Surrogate-model predictions

Q: What does ML-predicted r2SCAN+rVV10 give for rhombohedral CaCN2(11-20) deposited on cubic CsPbBr3(110)?
A: The ideal work of separation (W_sep) is 0.37 J m-2.

Q: What does ML-predicted r2SCAN+rVV10 give for B2 HoMg(110) deposited on cubic Dy2O3(110) (remark: this method failed a lab check: work of separation)?
A: The ideal work of separation (W_sep) is 1.97 J m-2.

Q: What does ML-predicted r2SCAN+rVV10 give for tetragonal CdGeAs2(100) deposited on tetragonal AgAlS2(101)?
A: The ideal work of separation (W_sep) is 0.71 J m-2.

Task: estimate the ML-predicted r2SCAN+rVV10 result for Pnma ZrGe(001) on Fd-3m LaNi2(110).
Answer: ideal work of separation (W_sep) 2.76 J m-2

Q: What does ML-predicted r2SCAN+rVV10 give for orthorhombic BeSiN2(010) deposited on orthorhombic Ca2Si(100)?
A: The ideal work of separation (W_sep) is 1.75 J m-2.

Q: What does ML-predicted r2SCAN+rVV10 give for FeB-type ZrGe(110) deposited on tetragonal InGaP2(112) [zincblende (110)] (remark: this method failed a lab check: work of separation)?
A: The ideal work of separation (W_sep) is 1.69 J m-2.

Task: estimate the ML-predicted r2SCAN+rVV10 result for tetragonal BiOBr(001) deposited on trigonal Ho2O2Se(0001).
Answer: ideal work of separation (W_sep) 0.29 J m-2

Q: What does ML-predicted r2SCAN+rVV10 give for TiAl(101)/W-terminated CuAl2-type W2B(001) (remark: this method has passed no lab check, and failed one on pairs that react)?
A: The separation work is 5.01 J m-2.

Q: What does ML-predicted r2SCAN+rVV10 give for cubic TiN(100) deposited on cubic MnSe(100) (remark: this method failed a lab check: work of separation)?
A: The ideal work of separation (W_sep) is 1.11 J m-2.

Task: estimate the ML-predicted r2SCAN+rVV10 result for cubic BaNbO3(100) deposited on L-Mg2NF(001) (remark: this method failed a lab check: work of separation).
Answer: ideal work of separation (W_sep) 3.08 J m-2

Task: estimate the ML-predicted r2SCAN+rVV10 result for hexagonal SrIn2P2(0001) deposited on tetragonal BaSe3(101).
Answer: ideal work of separation (W_sep) 1.03 J m-2

Task: estimate the ML-predicted r2SCAN+rVV10 result for rhombohedral Tl2O(0001) deposited on antifluorite Mg2Si(111).
Answer: ideal work of separation (W_sep) 0.52 J m-2

Task: estimate the ML-predicted r2SCAN+rVV10 result for tetragonal ZnF2(110) deposited on tetragonal Ca4As2O(001).
Answer: ideal work of separation (W_sep) 1.01 J m-2

Task: estimate the ML-predicted r2SCAN+rVV10 result for monoclinic Ga2O3(100) deposited on cubic SrZrO3(100).
Answer: ideal work of separation (W_sep) 1.83 J m-2

Q: What does ML-predicted r2SCAN+rVV10 give for cubic HfB12(100) deposited on orthorhombic YGe(001)?
A: The ideal work of separation (W_sep) is 2.53 J m-2.

Q: What does ML-predicted r2SCAN+rVV10 give for rhombohedral PtTe(0001) deposited on cubic KMgF3(100) (remark: this method failed a lab check: work of separation)?
A: The ideal work of separation (W_sep) is 0.25 J m-2.

Q: What does ML-predicted r2SCAN+rVV10 give for Fm-3m CaTe(100) on C2/m Ca3V2O8(100)?
A: The ideal work of separation (W_sep) is 0.57 J m-2.

Q: What does ML-predicted r2SCAN+rVV10 give for TiN(001)/tugarinovite-type WO2(111) (remark: this method has passed no lab check, and failed one on pairs that react)?
A: The separation work is 1.68 J m-2.

Q: What does ML-predicted r2SCAN+rVV10 give for tetragonal W2B(211) deposited on fcc Ni(110)?
A: The ideal work of separation (W_sep) is 4.77 J m-2.

Task: estimate the ML-predicted r2SCAN+rVV10 result for Rh(111)/Ta-terminated TaN(10−11) (tungsten carbide type) (remark: this method has passed no lab check, and failed one on pairs that react).
Answer: separation work 5.15 J m-2

Q: What does ML-predicted r2SCAN+rVV10 give for L12 Ni3Si(110) deposited on bcc Li(111)?
A: The ideal work of separation (W_sep) is 2.72 J m-2.

Q: What does ML-predicted r2SCAN+rVV10 give for P63/mmc Ti(10-11) on I4/mmm Y2BiO2(103)?
A: The ideal work of separation (W_sep) is 2.51 J m-2.

Q: What does ML-predicted r2SCAN+rVV10 give for L12 CuAu3(100) deposited on InSe(0001) [P63/mmc] (remark: this method failed a lab check: work of separation)?
A: The ideal work of separation (W_sep) is 0.75 J m-2.

Task: estimate the ML-predicted r2SCAN+rVV10 result for tetragonal TiSb2(112) deposited on bcc V(111).
Answer: ideal work of separation (W_sep) 3.53 J m-2

Q: What does ML-predicted r2SCAN+rVV10 give for monoclinic ZrTe3(001) deposited on A15 Cr3Si(100)?
A: The ideal work of separation (W_sep) is 1.69 J m-2.

Task: estimate the ML-predicted r2SCAN+rVV10 result for P6/mmm YGa2(11-20) on Pnma PtSi(101).
Answer: ideal work of separation (W_sep) 2.73 J m-2

Task: estimate the ML-predicted r2SCAN+rVV10 result for rhombohedral MgPSe3(0001) deposited on anti-Ruddlesden–Popper Ca4Bi2O(001).
Answer: ideal work of separation (W_sep) 0.39 J m-2

Q: What does ML-predicted r2SCAN+rVV10 give for cubic LaPt2(110) deposited on cubic SrTl(110)?
A: The ideal work of separation (W_sep) is 2.09 J m-2.

Task: estimate the ML-predicted r2SCAN+rVV10 result for Fm-3m CoSi2(111) on F-43m GaN(100) (remark: this method failed a lab check: work of separation).
Answer: ideal work of separation (W_sep) 3.82 J m-2

Q: What does ML-predicted r2SCAN+rVV10 give for fluorite-type NiSi2(111) deposited on FeB-type ZrGe(110)?
A: The ideal work of separation (W_sep) is 2.1 J m-2.

Q: What does ML-predicted r2SCAN+rVV10 give for cubic LaPd3(110) deposited on bcc Nb(100)?
A: The ideal work of separation (W_sep) is 4.13 J m-2.

Q: What does ML-predicted r2SCAN+rVV10 give for D03 LaMg3(110) deposited on hexagonal Zn(0001)?
A: The ideal work of separation (W_sep) is 1.77 J m-2.